Properties predicted by machine learning for materials that may not exist (not calculations).

Na3Ru(CO2)6 (space group R-3m); ML-r2SCAN; distance to the next valence band 0.01 eV
ThCa2S4 (space group Pbam); ML-r2SCAN+rVV10; distance to the next valence band 0.01 eV
LiGe2Sb2AsO12 (space group P1); ML-r2SCAN; distance to the next valence band 0.11 eV
Al2TlKH8 (space group R-3); ML-r2SCAN+rVV10; distance to the next valence band 0.82 eV
GaBaNa2F7 (space group Cm); ML-r2SCAN; distance to the next valence band 0.02 eV
N12H24NiI2O6 (space group C2/m); ML-r2SCAN+rVV10; distance to the next valence band 0.22 eV
C12H20Nb2OSe (space group P21); ML-r2SCAN+rVV10; distance to the next valence band 0.00 eV
Al2O2CN2 (space group P-3m1); ML-r2SCAN; distance to the next valence band 0.00 eV
PdPbF4 (space group I4/mcm); ML-r2SCAN; distance to the next valence band 0.01 eV
CaSr3SiN4 (space group Pnna); ML-r2SCAN; distance to the next valence band 0.00 eV
Ti6Gd7LaO24 (space group P1); ML-r2SCAN; distance to the next valence band 0.01 eV
Sc4Ge4NO2F27 (space group P1); ML-r2SCAN+rVV10; distance to the next valence band 0.09 eV
GdLiCs2I6 (space group Fm-3m); ML-r2SCAN+rVV10; distance to the next valence band 0.00 eV
VRb3Se4 (space group I-43m); ML-r2SCAN+rVV10; distance to the next valence band 0.00 eV
AlO2 (space group C2/c); ML-r2SCAN; distance to the next valence band 0.11 eV
BiAuRb2S4 (space group P2_1/m); ML-r2SCAN+rVV10; distance to the next valence band 0.33 eV